# Learned estimates of DFT results for possibly hypothetical materials (not simulated directly)

When the (201) surface of KRb3Se2 (C2/m) is calculated with ML-r²SCAN+rVV10, the valence band maximum below the vacuum level is 2.94 eV.
When the Ca(BrO₃)₂(001) surface (I4₁/a, No. 88) is calculated with ML-r²SCAN+U+rVV10, the valence band maximum below the vacuum level is 7.88 eV.
When the Ca₄SnO₆(011̄1) surface (P3₂21, No. 154) is calculated with ML-DFT-r2SCAN, the valence band maximum below the vacuum level is 4.65 eV.
We ran ML-DFT-r2SCAN on the Ca₄As₂O₉(011) surface (P1̄, No. 2) and found that its valence band maximum below the vacuum level is 5.94 eV.
We ran ML-DFT-r2SCAN on the SrTiO₃(010) surface (Pnma, No. 62) and found that its valence band maximum below the vacuum level is 5.45 eV.
When the ordered MgTe₀.₅Se₀.₅(001) surface (I4̄2d, No. 122) is calculated with ML-r²SCAN+rVV10, the valence band maximum below the vacuum level is 6.12 eV.
When the NdCrSe₃(410) surface (Pnma, No. 62) is calculated with ML-DFT-r2SCAN (remark: 4f levels left out), the valence band maximum below the vacuum level is 5.26 eV.
When the (130) surface of BaMgVF6 (Cccm) is calculated with ML-r²SCAN+U+rVV10, the valence band maximum below the vacuum level is 3.39 eV.
When the BiMo(PO₄)₃(011̄1) surface (R3c, No. 161) is calculated with ML-DFT-r2SCAN, the valence band maximum below the vacuum level is 7.66 eV.
We ran ML-DFT-r2SCAN on the Lu₂SrPtO₆(112̄1) surface (P6̄, No. 174) and found that its valence band maximum below the vacuum level is 4.83 eV.
When the CeNd₂YZrPdSe₈(100) surface (Cmcm, No. 63) is calculated with ML-DFT-r2SCAN (remark: 4f levels left out), the valence band maximum below the vacuum level is 4.74 eV.
When the Ba₈In₆O₁₇(010) surface (C2/m, No. 12) is calculated with ML-DFT-r2SCAN, the valence band maximum below the vacuum level is 3.87 eV.
When the InOBr(0001) surface (R3̄m, No. 166) is calculated with ML-r²SCAN+D4, the valence band maximum below the vacuum level is 7.21 eV.
When the Cs₂VSe₃(001) surface (C2/m, No. 12) is calculated with ML-r²SCAN+rVV10, the valence band maximum below the vacuum level is 3.34 eV.
We ran ML-r²SCAN+rVV10 on the Pd₂(O₂)F₂(111) surface (C2/m, No. 12) and found that its valence band maximum below the vacuum level is 6.78 eV.
When the Sr₂HgN₂(110) surface (I4/mmm, No. 139) is calculated with ML-DFT-r2SCAN, the valence band maximum below the vacuum level is 3.43 eV.
We ran ML-r²SCAN+rVV10 on the V₂O₃F₄(010) surface (Pcca, No. 54) and found that its valence band maximum below the vacuum level is 9.43 eV.
When the LiGa₂VN₄(010) surface (Pmn2₁, No. 31) is calculated with ML-DFT-r2SCAN, the valence band maximum below the vacuum level is 5.61 eV.
We ran ML-r²SCAN+rVV10 on the (011) surface of ZnSc2S4 (Imma) and found that its valence band maximum below the vacuum level is 5.55 eV.
We ran ML-DFT-r2SCAN on the Cs₃LiCu₂Te₂S(010) surface (Cmcm, No. 63) and found that its valence band maximum below the vacuum level is 2.93 eV.
When the BaSr₂TeSe₂(110) surface (P2₁/c, No. 14) is calculated with ML-r²SCAN+rVV10, the valence band maximum below the vacuum level is 4.57 eV.
When the (10-2) surface of TeScSe3 (P21/c) is calculated with ML-r²SCAN+rVV10, the valence band maximum below the vacuum level is 5.22 eV.
When the Hg₂SeSO₈(210) surface (F4̄3m, No. 216) is calculated with ML-DFT-r2SCAN, the valence band maximum below the vacuum level is 7.71 eV.
We ran ML-r²SCAN+U+rVV10 on the Cu(PO₃)₂(001) surface (I4₁/a, No. 88) and found that its valence band maximum below the vacuum level is 8.52 eV.